Machine-learning estimates, not calculations

According to ML-r2SCAN, the Fe_Si–V_Si complex carrying total charge -2 in 3C-SiC has a rate-limiting migration barrier of 4.05 eV.
At the ML-HSE06 level, the nearest-neighbour configuration of Si on the Hf sublattice and As at a site normally held by Hf in monoclinic HfO2 shows a binding energy (positive if they attract) (As_Hf(-1) + Si_Hf(0) → As_Hf–Si_Hf(-1)) of 0.53 eV.